Machine-learning estimates, not calculations

* 4H-SiC, one B atom in place of a host Si atom directly beside substitutional As on the C site: surrogate HSE06 Fermi-level-dependent binding energy at the conduction band's bottom 1.58 eV
* monoclinic HfO2, Be on Hf's site next to Be on Hf's site: ML-HSE06 binding energy of the -4 complex -0.43 eV
* monoclinic ZrO2 [P21/c], C on O's site next to Sn on Zr's site: ML-estimated HSE06 binding energy of the neutral pair 0.95 eV
* bixbyite Y2O3, S substituting O and migrating via a O vacancy carrying total charge 0: estimated r2SCAN migration barrier 2.79 eV
* wurtzite AlN [P63mc], silicon in place of one nitrogen atom next to a vacancy on the aluminum site: ML-HSE06 binding energy (positive if they attract) (Si_N(-1) + v_Al(-3) → Si_N–v_Al(-4)) -0.37 eV
* wurtzite BeO, Ag occupying one Be site next to Li substituting for Be: ML-estimated HSE06 (remark: shallow levels aren't counted) transition level above valence band (+1/0) 0.58 eV
* anatase TiO2, Te at a site normally held by O directly beside Si occupying one Ti site: estimated HSE06 (remark: shallow levels aren't counted) ε(+2/0) measured down from the conduction band edge 1.49 eV
* GaN, diffusing W interstitials with charge +6, wurtzite: ML-estimated r2SCAN migration enthalpy 2.06 eV
* Hf0.5Zr0.5O2 in hafnia's polar orthorhombic form, with Hf and Zr in alternate (001) planes, N on O's site next to interstitial K: ML-predicted HSE06 stabilization energy of the pair in N_O(+5) + K_i(+1) → N_O–K_i(+6) -0.35 eV
* diamond, substitutional Al on the C site and a single F interstitial on neighbouring sites: ML-predicted HSE06 energy released by the reaction Al_C(+1) + F_i(-1) → Al_C–F_i(0) 2.94 eV
* α-quartz SiO2 [P3221], Fe on Si's site next to Zr on Si's site: estimated HSE06 (remark: shallow levels aren't counted) +1/0 level relative to the VBM 0.97 eV
* α-Al2O3, Li substituting for Al paired with Y at an Al site: estimated HSE06 binding energy (positive if they attract) (between neutral defects) 0.74 eV